Estimates, from a fitted model

For each compound: ML-estimated elastic stiffness constant C11 [GPa]; ML-estimated highest phonon frequency [cm⁻¹]; ML-estimated atomic volume [Å³]
Al₃Ga₄P₇ is 145 446 20.4
Tl₂AgSbCl₆ is 31.8 277 28.3
BeCr4S7 is 136 506 16.83
Tb₃CoGa₀.₈₅Al₀.₁₅S₇ is 112 427 20.4
BaBr2O2 is 47.9 670 23.6
Cu₀.₈₈Au₀.₁₂ is 180 242 12.45
ReAl₂ is 326 408 14.42
Pt0.4Rh0.6 is 410 225 14.29